Calculated results with some random noise added

| Formula | System | Theory | Ε(0/-1) above the valence band maximum [eV] |
|---|---|---|---|
| wurtzite GaN | Mn substituting for Ga next to a N interstitial | approximate HSE06 | 2.1 |